Estimates, from a fitted model

# ML-estimated highest zone-center phonon frequency [cm⁻¹]; ML-estimated modulus of compression [GPa]; ML-estimated energy of formation [eV/atom]; ML-estimated Debye temperature [K]; ML-estimated melting point [kelvin]
Sr2BiV3O11 932 77 -2.56 341 1400
Y3NbS3O4 697 101 -2.98 400 1900
CaS4O13 1387 21.8 -1.67 309 540
Ag2Mn3As4O14 896 83 -1.51 352 1200
RbAuAl2 338 35.6 -0.31 203 1100
Nd3Ir2Br15 238 19.1 -1.46 134 820
SnPdSe4 250 38.1 -0.35 191 950
Ge0.85Sn0.15S 337 34.1 -0.37 255 820
Gd2MnCdO6 644 167 -2.79 381 1800
Mg2SnTe4 262 27.3 -0.67 183 1100
Ba2VI4.8Br0.2O17 (P21/c) 899 33.2 -1.17 232 840
TaGeP 390 182 -0.63 438 1900
CeBi12Ru4 (Im-3) 196 76 -0.13 173 1000
RbCl0.97Br0.03 126 16.6 -2.25 167 960
Ba0.91Sr0.09MoO4 896 57 -2.68 298 1700
SiTe6Cl6 455 14.6 -0.57 145 480
Ce0.3Pr0.7Ga2 239 73 -0.71 295 1700
CsCaKC2O6 1424 41.2 -2.24 320 1200
Rb2GeH6 1854 12.5 -0.15 224 590
SnSe2O8 989 35.1 -0.96 309 830
MgGeAs2 313 63 -0.34 296 1100
Ag2PtS2 345 73 -0.24 162 1100
Eu2O2(CO3) 1263 115 -2.89 372 1600
Rb5V3Cu2O3F18 966 24.7 -2.74 243 730